Formula; Symmetry; System; Method; Remark; Result
SbTe2; C2/m; (010) surface, from the bulk band edges; ML-r2SCAN+rVV10; -; CBM depth below vacuum 4.42 eV
Sr2Sc4TlBiS10; P1; -; ML-r2SCAN with spin–orbit coupling; -; spin-splitting coefficient α_CB 0.4469 eV Å
Na2RhCu; Amm2; -; ML-r2SCAN; -; width of the hyperbolic frequency range 0.016 eV
KB9N3O9; P1; -; ML-r2SCAN with spin–orbit coupling; -; spin-splitting coefficient α_VB 0.0056 eV Å
trigonal SiO2(01-11) on cubic AlSb(111)B; -; -; ML-r2SCAN+rVV10; -; interface dipole potential 1.29 eV
La2RhGe3; P6/mmm; -; ML-r2SCAN; -; Im ε_inter at ħω = 5 eV 9.4
Li2NiAsS4; I-42m; -; ML-r2SCAN and PBEsol+U; -; hydrostatic piezoelectric strain coefficient (magnitude) 0.00 pC/N
Li3CeNp2S6; C2/m; -; ML-r2SCAN; -; estimated E_gap with SO coupling 0.17 eV
amorphous Ga51In49 oxide; -; -; ML-r2SCAN+rVV10; a learned potential made the glass; mean bond length 2.032 Å
TcSeS; R3m; -; ML-r2SCAN+rVV10; -; A^U 6.9
Ba4Y4SnPb2; P4/mmm; -; ML-r2SCAN; -; bare intraband plasma frequency ħω_p 1.71 eV
In3WPd12; P4/mmm; -; ML-r2SCAN; -; SOC-corrected cohesive energy 4.36 eV per atom
RbCeFeCoAuO5; Cmcm; -; ML-r2SCAN+U shifted to the HSE06 gap; -; long-wavelength refractive index 2.28
CaZr2N3; Immm; -; ML-r2SCAN; -; bare intraband plasma frequency ħω_p 3.30 eV
Cs3AcAs2O6; P-3m1; -; ML-r2SCAN; -; SOC-corrected cohesive energy 4.50 eV per atom
Mg6IrZn12; R-3; -; ML-r2SCAN; -; resistivity × MFP along the best axis 14.6 ×10⁻¹⁶ Ω m²